Estimates, from a fitted model

Columns: ML-estimated energy gap [electron volts]; ML-estimated Young's modulus [GPa]; ML-estimated formation energy [eV/atom]
BaLiPS4 = 3.82, 37.7, -1.38
Li2H6PtS6 = 2.12, 26.5, -0.51
MgMnAl2S5 = 3.19, 76, -1.38
NaY9Ta4Te2O28 = 3.94, 168, -3.27
Cs6Ti3TlCl12F7 = 2.76, 21.1, -2.51
K3Ga3Hg2Te8 = 1.35, 27.7, -0.63
Cr1.67Sb0.33Se3 = 0.74, 74, -0.64
LaScS3 = 2.20, 93, -2.36
BiKOS (P4/nmm, #129) = 1.64, 49.6, -1.17
Ba1.764H2.529I0.96Br0.04 = 3.06, 41.6, -1.11
Ca3Al2As4 = 1.59, 82, -1.06
LiVCO (R-3m) = 1.07, 212, -1.41
Cr0.75W0.25O2Cl2 = 2.00, 19.3, -1.31
Zn0.998Fe0.002S2 = 2.63, 96, -0.59
Rb4Nb2S7.7Li3.3 = 3.09, 22.5, -1.40
Sm0.99Dy0.01SeBO2 = 3.20, 54, -2.73
Ca0.25Sr0.75Mg2AlN3 = 3.44, 178, -1.13
V0.0536Ir0.6164Se2 = 0.77, 104, -0.39
Rb3Ce3Si5S16 = 2.58, 38.2, -1.55
Ga2SeS4 = 2.38, 46.3, -0.64
ZnNb2Bi2O9 = 3.26, 126, -2.18
Cs0.67K0.33InS2 = 3.23, 30.4, -1.15
TbNd4Fe3O12 = 2.12, 194, -3.04
La4Nb4Ge3Se6O16 = 2.15, 103, -2.51